Surrogate-model predictions

[ML-estimated r2SCAN+rVV10] Fm-3m Co(111) on P63mc Ru7B3(0001): work of separation = 4.7 J/m²
[ML-estimated r2SCAN+rVV10] TiN(100)/Ge₂ON₂(100) (remark: this method failed a lab check: work of separation): work of separation = 2.5 J/m²